Approximate values: calculated results with some random noise added.

Next is Sn_Ga-In_Ga in wurtzite GaN (P6_3mc, #186), where approximate DFT-HSE06 puts the binding energy (neutral pair from neutral constituents, > 0 is attractive) at about -0.2 eV.
The unrelaxed interfacial cleavage energy that approximate r2SCAN+rVV10 assigns to 1L Bi2Se3 supported on Ti(10-10) (remark: the sheet didn't stay whole) is about 5.99 J/m^2.
What does approximate r2SCAN+rVV10 with HSE06 band edges give for the ΔEv (WSTe relative to HfSSe) of HfSSe/WSTe bilayer (remark: unreliable, as it has next to no gap; this method failed a lab check: barrier for holes)? 1.23 eV.
In the approximate DFT-r2SCAN description of v_O-Al_Ga in monoclinic indium gallium zinc oxide (InGaZnO4) (P2/m, #10, an ordered alloy), the metastable E(0/+1) - E_VBM is about 0.91 eV.
The approximate DFT-r2SCAN value of the E_seg at the most stable site for Mn in Al at 900 K is 0.15 eV.
Here the migration energy (Em) parallel to [0 1 0] for diffusion of the F_O-v_O complex in monoclinic aluminum oxide (Al2O3) (C2/m, #12, θ-phase, +3 charge state) (remark: The guest and the vacancy have formal charges of one sign, so they may repel, and be kept together only by the definition) is given by approximate DFT-r2SCAN as about 1.58 eV.
The table lists the approximate DFT-HSE06 energy barrier for migration within the (0 0 1) plane for titanium interstitial migration in hexagonal tungsten selenide (WSe2) (P6_3/mmc, #194, bulk 2H, +2 charge state, unpaired electrons: 2) (remark: r2SCAN's barrier changed by -0.13 eV from the smaller supercell to the larger, so it may not be converged in the cell's size) as 1.3 eV.
The short answer is that the approximate DFT-HSE06 binding energy (Si_Hf′′ + H_i′ → (Si_Hf-H_i)′′′, > 0 is attractive) for H_i-Si_Hf in zircon-type HfSiO4 (remark: some electrons of Si_Hf–H_i(-3) may be the host's own) is about -0.1 eV.
The value we adopt for the approximate r2SCAN+rVV10 work of separation (WoS) of cubic PrN(100)/monoclinic Bi2Se3O10(100) is about 1.19 J/m^2.
Our approximate PBE0 estimate of the E(0/+1) - E_VBM for v_Si-F_O in tetragonal ZrSiO4 (I4_1/amd, #141) (remark: F_O–v_Si(+1) can rearrange into a lower defect; the host may rearrange around F_O–v_Si(+1); F_O–v_Si can rearrange into a lower defect) is about 2.26 eV.
Entry for Ge on Al's site next to Si on Al's site in wurtzite AlN (P63mc): approximate DFT-r2SCAN E(0/+2) - E_VBM = about 3.5 eV.
